Estimated by a model fitted to DFT

Fm-3m NaF(100) on Fm-3m Li2O(111) / ML-r2SCAN+rVV10 / work of separation W_sep 0.34 J/m²